Crystal  Symmetry  Functional  Mean electron mass [electron masses]
monoclinic KHfCo3S20F7  P21/m, No. 11  ML-r2SCAN+rVV10  13.1
monoclinic CuCrAs2S6  P21/c, No. 14  ML-r2SCAN+rVV10  2.18